Within ML-r2SCAN, the Ni(V) alloy at 900 K is found to have a grain boundary segregation free energy of -0.18 eV. Within ML-r2SCAN, the W(Hf) alloy at 600 K is found to have a grain boundary segregation free energy of -0.66 eV.